# A fitted model's guesses for known or invented materials (not calculations)

With ML-r2SCAN+rVV10, we obtain for amorphous W69Ta31 oxide (remark: a learned potential made the glass) a formation energy of -2.43 eV atom⁻¹.